Machine-learning estimates, not calculations

The sodium–copper complex (Na_{Hf}–Cu_{i}) in polar orthorhombic hafnium oxide (space group Pca21) was studied in estimated DFT-HSE06 (remark: shallow levels aren't counted), where its (0/-) charge transition level above the VBM equals 1.36 eV.